Neural-network predictions for possibly hypothetical materials:

* orthorhombic HfTa2Tc (space group Immm, #71): ML-r2SCAN meta-GGA plasma frequency 5.5 eV
* tetragonal Zr2RuAl8 (space group P4/mmm, #123): ML-DFT (PBEsol) incompressibility 117 GPa
* CaZnF4(112)/InI(010) junction: ML-r²SCAN+rVV10 with HSE06 band edges ΔE_v (CaZnF4 relative to InI) -5.5 eV
* β-In0.5Al0.5GaO3/β-In0.5Al1.5O3 on a (−201) β-In0.25Ga1.75O3 substrate: an ML model of a dielectric-dependent hybrid+SOC (remark: this method failed a lab check) ΔE_c (β-Al1.5In0.5O3 relative to β-Al0.5In0.5GaO3) 0.8 eV
* orthorhombic ScIn3Se6 (space group Pbca, #61): ML-r²SCAN+rVV10 κ_L (avg., isotopically pure, 300 K, r2SCAN-BTE) 0.8 W/mK
* KCu7P5O20 (space group P1): ML-r2SCAN meta-GGA effective mass of electrons 17 m0
* triclinic Rb4AgSn8TeBr19 (space group P1, #1): ML-HSEsol static dielectric constant κ 22
* monoclinic ordered Al0.5In0.5WO4 (space group C2/c, #15): ML-r2SCAN meta-GGA static dielectric constant κ 20
* monoclinic HfCr5P3 (space group P2_1/m, #11): ML-r2SCAN meta-GGA shear modulus 102 GPa
* K2S (space group Amm2): ML-r²SCAN+rVV10 shear modulus 10 GPa
* calcite-type CaCO3(10−14)–Cd(0001) interface: ML-r²SCAN+rVV10 (remark: this method failed a lab check) ideal work of separation 0.4 J/m2
* tetragonal ordered LiGa0.5In0.5Te2 (space group I-4, #82): ML-r²SCAN+rVV10 formation enthalpy -0.7 eV/atom
* monoclinic Sr5Pt2Ga5 (space group C2/m, #12), Ga_Pt + Pt_Ga antisite pair, charge: 0: ML-r2SCAN meta-GGA formation energy of a pair of neighbouring anti-site defects 0.4 eV
* CuBSe2(101)/cubic ZnS(100): ML-r²SCAN+rVV10 (remark: this method failed a lab check) ideal work of separation 0.9 J/m2
* monoclinic Hf2TiAl6Te15(001) (space group C2, #5): ML-r²SCAN+rVV10 γ_surf 0.2 J/m2
* trigonal Pd4Ge3(11-20) (space group P-3m1, #164): ML-RPBE adsorption energy of NH2 calculated with the RPBE functional 0.2 eV
* monoclinic C6H3Br3N2 (space group C2/m, #12): ML-HSE06+D3 predicted energy band gap 3.9 eV
* monoclinic LuMoO4 (space group P2/c, #13): ML-r²SCANh predicted energy band gap 1.3 eV
* rhombohedral Zr14Ga4CuIr7W2(01-12) (space group R-3m, #166): ML-r2SCAN meta-GGA γ_surf 2.0 J/m2
* La0.8Lu0.2O1.5 in contact with SiGe: ML-r²SCAN with hybrid band edges (remark: a learned potential made the glass; this method failed a lab check) ΔE_c (La0.8Lu0.2O1.5 relative to SiGe) 2.2 eV
* ruthenium containing dissolved bromine at 550 kelvin: ML-r2SCAN meta-GGA ΔG_seg at grain boundaries -1.6 eV
* Mg0.7Ho0.3O1.15 in contact with GaN: ML-r²SCAN with hybrid band edges (remark: a learned potential made the glass; this method failed a lab check; 4f levels left out) ΔE_c (Mg0.7Ho0.3O1.15 relative to GaN) 1.0 eV
* monolayer ZrS2 on Zr(10-10): ML-r²SCAN+rVV10 rigid work of separation 3.3 J/m2
* fcc Co(111)/SrTiO3(110), coincidence cell 2: ML-r²SCAN+rVV10 (remark: this method failed a lab check) ideal work of separation 1.4 J/m2